Fr3BSb2O6 in P-3m1
functional: ML-r2SCAN shifted to the HSE06 gap
refractive index n in the crystallographic c direction at λ = 589 nm: 1.83

V2NiS6 in P-3m1
functional: ML-r2SCAN+rVV10
largest atomic magnetic moment: 0.75 μB

Li2BO2(OH) in Pnma
functional: ML-HSE06
estimated minimum direct energy gap: 6.97 eV

Ba4Zr2BiSbRuO14 in Cmce
functional: ML-r2SCAN shifted to the HSE06 gap
double refraction at long wavelengths: 0.050

Fddd TiSi2(010) on F-43m TiPtSn(110)
functional: ML-r2SCAN+rVV10
shortest interfacial contact distance: 2.44 Å

ordered K0.375Rb0.625H in R-3m
functional: ML-r2SCAN+rVV10
m* of holes parallel to the (001) plane: 1.33 mₑ

Fm-3m Pt(111) on Fm-3m ThN(111), fit 3
functional: ML-r2SCAN+rVV10
interfacial contact potential: 2.10 eV

K4Te3I2O15 in P1
functional: ML-r²SCAN
estimated direct-gap volume deformation potential a_V: 0.38 eV

Pnma IrSi(011)/F-43m BeSe(110)
functional: ML-r2SCAN+rVV10
shortest interfacial contact distance: 2.21 Å

La2H4S in R-3m
functional: ML-r2SCAN shifted to the HSE06 gap
static index of refraction (electronic only): 2.43

La2Fe2Co15 in R-3m
functional: ML-r²SCAN
resistivity–mean free path product (ρλ): 18.8 ×10⁻¹⁶ Ω m²

Bi3SnSbO9 in P2_1
functional: ML-r2SCAN shifted to the HSE06 gap + spin-orbit coupling
static index of refraction (electronic only): 2.23